A fitted model's guesses for known or invented materials (not first-principles results).

Crystal & Symmetry & Functional & Electron-phonon resistivity at 300 K [μΩ-cm] \\
\hline
ZrIn2 & P4 & ML-r2SCAN meta-GGA & 23.0 \\
CoSnGe & P4/nmm & ML-DFT (PBEsol) & 19.2 \\
HoVBe4 & P6/mmm & ML-r2SCAN meta-GGA & 31.4 \\
YGeBi & P4/nmm & ML-PBEsol with spin–orbit coupling & 29.1 \\
Sc5CuAg4 & P4/mmm & ML-PBEsol with spin–orbit coupling & 22.7 \\
V3Re4Co & Im-3m & ML-r2SCAN meta-GGA & 17.4 \\
Mn14CoGe & Pm-3m & ML-DFT (PBEsol) & 65 \\
Y3Ga2 & P4/mbm & ML-PBEsol with spin–orbit coupling & 116 \\